SnGa4O7 in Pmn21, Cl incorporated on the O sublattice, in the growth regime where the defect forms most readily by ML-r²SCAN with HSE06 band edges (remark: further charges may be stable) -> formation energy (E_F = E_g/2) 0.50 eV
U3PbRb2O12 in R-3m, F incorporated on the O sublattice, in the growth regime where the defect forms most readily by ML-r²SCAN with HSE06 band edges (remark: further charges may be stable) -> formation energy (E_F = E_g/2) 0.01 eV
W3Sc2O12 in Pbcn, Zr incorporated on the Sc sublattice, in the growth regime where the defect forms most readily by ML-r²SCAN with HSE06 band edges (remark: further charges may be stable) -> formation energy (E_F = E_g/2) -0.58 eV
Hg3CdS4 in I-42m, interstitial Br, in the growth that favours it most by ML-r²SCAN+rVV10 with HSE06 band edges (remark: further charges may be stable) -> formation energy (E_F = E_g/2) 1.50 eV
Zn4Se3S in P-43m, Cl on Se's site by an ML model of the study of a defect (r²SCAN, against HSE06's band edges, with one trapped carrier's self-interaction removed) (remark: further charges may be stable) -> defect formation energy E_f (E_F at midgap, most favorable chemical potentials) 0.14 eV
PbMoSn3Ga6Mg3O23 in R-3, Zr incorporated on the Ga sublattice, in the growth regime where the defect forms most readily by ML-r²SCAN with HSE06 band edges (remark: further charges may be stable) -> formation energy (E_F = E_g/2) -0.04 eV
NaCrP2S6 in Fdd2, S vacancy, in the growth that favours it most by ML-r²SCAN with HSE06 band edges (remark: further charges may be stable) -> formation energy (E_F = E_g/2) 0.96 eV
BeCdSi2As4 in I-4, In on Cd's site by an ML model of the study of a defect (r²SCAN, against HSE06's band edges) (remark: further charges may be stable) -> defect formation energy E_f (E_F at midgap, most favorable chemical potentials) 0.30 eV
CuCd2AlTe4 in I-42m, interstitial H by an ML model of the study of a defect (r²SCAN, against HSE06's band edges) (remark: further charges may be stable) -> defect formation energy E_f (E_F at midgap, most favorable chemical potentials) 1.84 eV
Zr2ON2 in C2/m, S in an interstitial position by an ML model of the study of a defect (r²SCAN, against HSE06's band edges) (remark: further charges may be stable) -> defect formation energy E_f (E_F at midgap, most favorable chemical potentials) 4.74 eV
Sn4OF6 in P212121, H in an interstitial position by an ML model of the study of a defect (r²SCAN, against HSE06's band edges) (remark: further charges may be stable) -> defect formation energy E_f (E_F at midgap, most favorable chemical potentials) 1.32 eV
ordered CdTe0.75Se0.25 in P-43m, N incorporated on the Se sublattice, in the growth regime where the defect forms most readily by ML-r²SCAN+rVV10 with HSE06 band edges (remark: further charges may be stable) -> formation energy (E_F = E_g/2) 2.83 eV
TeSe in P42/m, interstitial Se, in the growth regime where the defect forms most readily by ML-r²SCAN with HSE06 band edges (remark: further charges may be stable) -> formation energy (E_F = E_g/2) 1.05 eV
ordered LaAs0.5P0.5 in P-43n, C incorporated on the As sublattice, in the growth regime where the defect forms most readily by ML-r²SCAN+rVV10 with HSE06 band edges (remark: further charges may be stable) -> formation energy (E_F = E_g/2) 2.00 eV
Ag6SiO8S in I41/amd, As incorporated on the S sublattice by an ML model of the study of a defect (r²SCAN, against HSE06's band edges) (remark: further charges may be stable) -> defect formation energy E_f (E_F at midgap, most favorable chemical potentials) 0.58 eV
Ti3Sr2O8 in C2/m, Cr incorporated on the Ti sublattice, in the growth regime where the defect forms most readily by ML-r²SCAN with HSE06 band edges (remark: further charges may be stable) -> formation energy (E_F = E_g/2) 0.36 eV
ZnFeP2O7 in P21/c, Zn vacancy, in the growth that favours it most by ML-r²SCAN with HSE06 band edges (remark: further charges may be stable) -> formation energy (E_F = E_g/2) -0.03 eV
WTe2 in P63/mmc, P incorporated on the Te sublattice, in the growth regime where the defect forms most readily by ML-r²SCAN+rVV10 with HSE06 band edges (remark: further charges may be stable) -> formation energy (E_F = E_g/2) 0.76 eV
clinopyroxene MgCaGe2O6, Al incorporated on the Ge sublattice, in the growth regime where the defect forms most readily by ML-r²SCAN with HSE06 band edges (remark: further charges may be stable) -> formation energy (E_F = E_g/2) 0.82 eV
AlTlCO in P63mc, O vacancy, in the growth regime where the defect forms most readily by ML-r²SCAN with HSE06 band edges (remark: further charges may be stable) -> formation energy (E_F = E_g/2) 1.66 eV
GeC in Cmc21, B incorporated on the C sublattice, in the growth regime where the defect forms most readily by ML-r²SCAN+rVV10 with HSE06 band edges (remark: further charges may be stable) -> formation energy (E_F = E_g/2) 1.00 eV
Al2ScYO6 in Pmn21, H in an interstitial position by an ML model of the study of a defect (r²SCAN, against HSE06's band edges) (remark: further charges may be stable) -> defect formation energy E_f (E_F at midgap, most favorable chemical potentials) 2.06 eV
GaTlCs6Sb4 in P21/m, Gd incorporated on the Tl sublattice, in the growth regime where the defect forms most readily by ML-r²SCAN with HSE06 band edges (remark: further charges may be stable) -> formation energy (E_F = E_g/2) 0.80 eV
Al3HoPb2O8 in Pn-3m, Bi incorporated on the Pb sublattice by an ML model of the study of a defect (r²SCAN, against HSE06's band edges, with one trapped carrier's self-interaction removed) (remark: further charges may be stable) -> defect formation energy E_f (E_F at midgap, most favorable chemical potentials) 0.30 eV